Machine-learning estimates

Q: What does ML-r2SCAN give for the barium zirconium fluoride Ba₂ZrF₈ (space group No. 29)?
A: The ∂E_g/∂p is 15 meV/GPa.